| crystal | space group | case | method | remark | result |
|---|---|---|---|---|---|
| non-crystalline 88.3TiO2-6.7Y2O3-5La2O3 (mol%) | - | - | ML-r2SCAN meta-GGA | a learned potential made the glass | static dielectric constant 29.3 |
| Sr6LiCu2Bi2O4 | Cmcm | (041) surface | ML-r2SCAN+rVV10 | - | work function 2.63 eV |
| CdGeP2 | I-42d | temperature: 300 | ML-r2SCAN meta-GGA | - | mean lattice thermal conductivity with one isotope of each element at 300 K by the Boltzmann equation in r2SCAN 15.1 W/(m K) |
| cubic SnTe (100) with a hexagonal NbAu2 (10-11) overlayer | - | - | ML-r2SCAN+rVV10 with HSE06 band edges | this method failed a lab check | electron barrier 0.35 eV |